Approximate values: calculated results with some random noise added.

Evaluating the metastable transition level below conduction band (0/-1) for B on N's site next to N on B's site in h-BN (P63/mmc) with approximate HSE06 gives about 0.1 eV.
We consider the O_{i}–Si_{Hf} pair in monoclinic HfO2 (remark: some electrons of Si_Hf–O_i(-4) may be the host's own; Si_Hf–O_i(-4) may not be converged), for which the approximate HSE06 metastable transition level below conduction band (-3/-4) is about 0.4 eV.
Within the approximate HSE06 approximation, the metastable transition level below conduction band (+1/0) for the F_{O}–F_{O} pair in alpha-BeO takes the value 3.1 eV.
Question: For C on O's site next to Mg on Al's site in alpha-Al2O3 (R-3c) (remark: C_O–Mg_Al(+5) may not be converged), what is the metastable transition level below conduction band (+5/+4) in approximate HSE06? Answer: 6.20 eV.
Going by approximate HSE06, the metastable transition level below conduction band (+1/0) for Vac_{Te} in zinc-blende CdTe should be about 0.84 eV.
Based on approximate HSE06, the metastable transition level below conduction band (-1/-2) for As on Ga's site next to Ga on As's site in zinc-blende GaAs (F-43m) is estimated at about 0.0 eV.
Checked the approximate HSE06 metastable transition level below conduction band (0/-1) for Si on Hf's site next to interstitial H in HfZrO4 (Pc, an ordered alloy) and got 3.0 eV.
This section concerns the Vac_{O}–C_{O} pair in monoclinic HfO2 (P2_1/c) (remark: C_O–v_O(+8) may not be converged), whose metastable transition level below conduction band (+8/+7) in approximate HSE06 is about 3.30 eV.
For a system consisting of the Y_{Zr}–La_{Zr} pair in m-ZrO2, the approximate HSE06 metastable transition level below conduction band (-1/-2) is 4.81 eV.
Approximate HSE06 | Si on Zn's site next to Sn on Zn's site in wurtzite ZnO (P63mc) | metastable transition level below conduction band (+3/+2) | about 0.82 eV
Evaluating the metastable transition level below conduction band (+5/+4) for C on O's site next to La on Zr's site in monoclinic ZrO2 (P21/c) (remark: the host may rearrange around C_O–La_Zr(+5); C_O–La_Zr(+5) may not be converged) with approximate HSE06 gives about 2.5 eV.
The entry for the N_{O}–N_{O} pair in zircon (ZrSiO4) records the approximate HSE06 metastable transition level below conduction band (0/-1) as about 2.50 eV.
Result for the H_{i}–Mg_{Hf} pair in ordered Hf0.5Zr0.5O2 (Pc, an ordered alloy) (remark: the host may rearrange around Mg_Hf–H_i(+1)), approximate HSE06 level, metastable transition level below conduction band (+1/0): 4.59 eV.
Note on the Si_{Al}–N_{O} pair in rhombohedral LaAlO3: metastable transition level below conduction band (+2/+1) with approximate HSE06 is 4.0 eV.
The approximate HSE06 prediction for the metastable transition level below conduction band (+1/0) of Vac_{As} in zinc-blende GaAs (F-43m) (remark: v_As can rearrange into a lower defect) is -0.39 eV.
Estimated metastable transition level below conduction band (-2/-3) for the Vac_{La}–Mg_{Al} pair in rhombohedral LaAlO3 (R-3c) (approximate HSE06): about 4.10 eV.
For the Li_{i}–N_{O} pair in wurtzite ZnO (P6_3mc), the approximate HSE06 metastable transition level below conduction band (+3/+2) is 2.4 eV.
